Estimated by a model fitted to DFT

With ML-predicted r²SCAN+rVV10, we obtain for the tetragonal MoSi2(101)/rhombohedral RbTbSe2(10-11) interface (remark: this method failed a lab check: work of separation) an ideal work of separation of 0.75 J/m².

With ML-predicted r²SCAN+rVV10, we obtain for the Pd(001)–N-terminated Ti3AlN(001) (antiperovskite structure) interface (remark: this method has passed no lab check, and failed one on pairs that react) an ideal work of separation of 4.08 J/m².

Calculations on the tetragonal TaRu(101)/rhombohedral CdCN2(01-12) interface with ML-predicted r²SCAN+rVV10 (remark: this method failed a lab check: work of separation) yield an ideal work of separation of 2.21 J/m².

With ML-predicted r²SCAN+rVV10, we obtain for Pm-3m Ti3AlC(100) on Fm-3m Ag(110) an ideal work of separation of 2.45 J/m².

With ML-predicted r²SCAN+rVV10, we obtain for Pm-3n Nb3Sn(111) on Pnma SrV2O6(100) (remark: this method failed a lab check: work of separation) an ideal work of separation of 1.8 J/m².

With ML-predicted r²SCAN+rVV10, we obtain for the cubic LaRu2(100)/cubic Yb(100) interface an ideal work of separation of 2.4 J/m².

With ML-predicted r²SCAN+rVV10, we obtain for P42/mnm MgF2(100) on Fm-3m NaF(100) an ideal work of separation of 0.27 J/m².

With ML-predicted r²SCAN+rVV10, we obtain for the cubic Ag(100)/rhombohedral CuInO2(01-12) interface (remark: this method failed a lab check: work of separation) an ideal work of separation of 1.18 J/m².